# Machine-learning estimates for real and hypothetical materials

Ag2BeSnS4 (I-42m) / ML-r²SCAN / εs 9.5